| Crystal | Functional | Electron barrier [eV] |
|---|---|---|
| CuAu(101) on Zr-ended SrZrO3(101) (orthorhombic perovskite structure) | ML-r2SCAN+rVV10 with HSE06 band edges | 2.29 |
| Ta(110) on a HfSiO₄(101) substrate | ML-r2SCAN+rVV10 with HSE06 band edges | 2.74 |